Compound & Symmetry & System & Functional & Remark & Result \\
\hline
orthorhombic calcium indium sulfide (CaIn$_{2}$S$_{4}$) & Pnma & Zr$_{\mathrm{In}}$ defect, in the growth that favours it most & ML-r2SCAN with HSE06 band edges & further charges may be stable & midgap formation energy -0.2 eV \\
ε-gallium selenide & - & C$_{\mathrm{Se}}$ defect, in the growth that favours it most & ML-r2SCAN+rVV10 with HSE06 band edges & further charges may be stable & midgap formation energy 2.6 eV \\
InGa2As3 & Cc & Fe on Ga's site & an ML model of the study of a defect (r2SCAN+rVV10, against HSE06's band edges) & further charges may be stable & mid-gap defect formation energy in the most favourable chemical-potential limit 0.9 eV \\
monoclinic AuGeAs & C2 & C$_{\mathrm{As}}$ defect, in the growth that favours it most & ML-r2SCAN with HSE06 band edges & further charges may be stable & midgap formation energy 3.1 eV \\
orthorhombic copper aluminum disulfide (CuAlS$_{2}$) & Pmc2$_{1}$ & Al$_{\mathrm{i}}$ defect, in the growth that favours it most & ML-r2SCAN with HSE06 band edges & further charges may be stable & midgap formation energy 4.5 eV \\
rhombohedral Sn$_{2}$TeSe & R3m & Cl$_{\mathrm{Te}}$ defect, in the growth that favours it most & ML-r2SCAN+rVV10 with HSE06 band edges & further charges may be stable & midgap formation energy 0.7 eV \\
hexagonal strontium silver phosphide SrAgP & P6$_{3}$/mmc & Al$_{\mathrm{P}}$ defect, in the growth that favours it most & ML-r2SCAN with HSE06 band edges & further charges may be stable & midgap formation energy 1.5 eV \\
trigonal Cd$_{2}$SeS & P3m1 & Tl$_{\mathrm{Cd}}$ defect, in the growth that favours it most & ML-r2SCAN+rVV10 with HSE06 band edges & further charges may be stable & midgap formation energy 0.2 eV \\
monoclinic Cu$_{2}$SiO$_{3}$ & Cc & v$_{\mathrm{O}}$ defect, in the growth that favours it most & ML-r2SCAN with HSE06 band edges & further charges may be stable & midgap formation energy 2.0 eV \\
orthorhombic PuCa$_{2}$RbSe$_{4}$O$_{13}$ & Amm2 & Pu$_{\mathrm{Rb}}$ defect, in the growth that favours it most & ML-r2SCAN with HSE06 band edges & further charges may be stable & midgap formation energy 2.6 eV \\
cubic gallium indium phosphide Ga$_{7}$InP$_{8}$ & F$\bar{4}$3m & v$_{\mathrm{Ga}}$ defect, in the growth that favours it most & ML-r2SCAN with HSE06 band edges & further charges may be stable & midgap formation energy 2.7 eV \\
orthorhombic CaGaO$_{4}$B & Ccc2 & N$_{\mathrm{O}}$ defect, in the growth that favours it most & ML-r2SCAN with HSE06 band edges & further charges may be stable & midgap formation energy 2.7 eV \\
monoclinic HgSr$_{2}$GePoS$_{3}$ & Cm & H$_{\mathrm{i}}$ defect & an ML model of the study of a defect (r2SCAN+rVV10, against HSE06's band edges) & further charges may be stable & mid-gap defect formation energy in the most favourable chemical-potential limit 1.2 eV \\
andalusite (Al$_{2}$SiO$_{5}$) & - & Sc$_{\mathrm{Al}}$ defect, in the growth that favours it most & ML-r2SCAN with HSE06 band edges & further charges may be stable & midgap formation energy 0.7 eV \\
monoclinic Be$_{2}$Ge$_{2}$As$_{3}$P & C2, monoclinic & substitutional Dy impurity at the Ge site, growth conditions most conducive to defect formation & ML-r2SCAN with HSE06 band edges & further charges may be stable & midgap formation energy 2.7 eV \\
monoclinic silicon diselenide (SiSe$_{2}$) & P2$_{1}$/c & Si$_{\mathrm{i}}$ defect, in the growth that favours it most & ML-r2SCAN+rVV10 with HSE06 band edges & further charges may be stable & midgap formation energy 2.3 eV \\
cubic calcium tin oxide Ca$_{6}$Sn$_{2}$O & Fm$\bar{3}$m & H$_{\mathrm{i}}$ defect & an ML model of the study of a defect (r2SCAN, against HSE06's band edges) & further charges may be stable & mid-gap defect formation energy in the most favourable chemical-potential limit 0.3 eV \\
triclinic hafnium zirconium oxide Hf$_{3}$ZrO$_{8}$ & P$\bar{1}$ & Cl$_{\mathrm{i}}$ defect & an ML model of the study of a defect (r2SCAN, against HSE06's band edges) & further charges may be stable & mid-gap defect formation energy in the most favourable chemical-potential limit 4.7 eV \\
monoclinic HgAg$_{2}$GeTe$_{2}$Se$_{2}$ & C2 & Zn$_{\mathrm{Hg}}$ defect & an ML model of the study of a defect (r2SCAN+rVV10, against HSE06's band edges) & further charges may be stable & mid-gap defect formation energy in the most favourable chemical-potential limit 0.2 eV \\
Sr7Hf(BO3)6 & R-3 & Be on B's site, in the growth that favours it most & ML-r2SCAN with HSE06 band edges & further charges may be stable & midgap formation energy 0.8 eV \\
tetragonal silver thioarsenate (Ag$_{3}$AsS$_{4}$) & I$\bar{4}$2m & v$_{\mathrm{S}}$ defect, in the growth that favours it most & ML-r2SCAN with HSE06 band edges & further charges may be stable & midgap formation energy 0.7 eV \\
monoclinic Sn$_{3}$Zn$_{3}$Li$_{6}$Se$_{4}$S$_{8}$ & Cm & v$_{\mathrm{S}}$ defect, in the growth that favours it most & ML-r2SCAN with HSE06 band edges & further charges may be stable & midgap formation energy 1.2 eV \\
tetragonal ZnPb$_{2}$Si$_{2}$O$_{7}$ & P4$_{2}$/mnm & Hf$_{\mathrm{Si}}$ defect, in the growth that favours it most & ML-r2SCAN with HSE06 band edges & further charges may be stable & midgap formation energy 1.4 eV \\
orthorhombic strontium niobium oxide SrNb$_{2}$O$_{4}$ & Pbcm & F$_{\mathrm{O}}$ defect, in the growth that favours it most & ML-r2SCAN with HSE06 band edges & further charges may be stable & midgap formation energy 1.6 eV \\